Estimates for ideal, clean interfaces

sodium (110) on top of Si-terminated X1 oxyorthosilicate-structured lanthanum oxyorthosilicate (010) was studied in ML-r2SCAN+rVV10 (remark: this method failed a lab check: a work of adhesion's change between two substrates), where its interface separation energy equals 0.62 J/m2. the tetragonal pentamolybdenum trisilicide (100)/hexagonal titanium monoselenide (10-10) interface was studied in ML-r2SCAN+rVV10, where its work of separation per unit area equals 2.38 J/m2. the rhombohedral NaRhO2 (10-14)/cubic MgSe2 (110) interface was studied in ML-r2SCAN+rVV10, where its work of separation per unit area equals 1.12 J/m2. Within ML-r2SCAN+rVV10, the monoclinic tantalum triselenide (001)/cubic NdZn (110) interface is found to have a work of separation per unit area of 1.91 J/m2. Within ML-r2SCAN+rVV10, Fm-3m Au(111) on P43212 SiO2(001) (remark: this method failed a lab check: work of separation) is found to have a work of separation per unit area of 1.28 J/m2. Within ML-r2SCAN+rVV10, the tetragonal CoPt (100)/orthorhombic palladium monosilicide (011) interface is found to have a work of separation per unit area of 3.47 J/m2. the titanium disilicide (001) [Fddd]/rhombohedral iridium trifluoride (01-12) interface was studied in ML-r2SCAN+rVV10 (remark: this method failed a lab check: work of separation), where its work of separation per unit area equals 2.29 J/m2. Pm-3m ThRh3(100) on F-43m InP(110) was studied in ML-r2SCAN+rVV10 (remark: this method failed a lab check: work of separation), where its work of separation per unit area equals 3.97 J/m2. the 6H silicon carbide (0001)B/hexagonal tungsten disulfide (0001) interface was studied in ML-r2SCAN+rVV10, where its work of separation per unit area equals 0.55 J/m2. P-4m2 Si3Ge(110) [diamond structure (100)] on P4/nmm BiOI(001) was studied in ML-r2SCAN+rVV10, where its work of separation per unit area equals 0.31 J/m2. the trigonal neodymium oxyselenide (0001)/tetragonal AlInP2 (100) [zincblende (110)] interface was studied in ML-r2SCAN+rVV10, where its work of separation per unit area equals 0.82 J/m2. the tetragonal pentavanadium trisilicide (101)/cubic sodium (110) interface was studied in ML-r2SCAN+rVV10, where its work of separation per unit area equals 1.39 J/m2.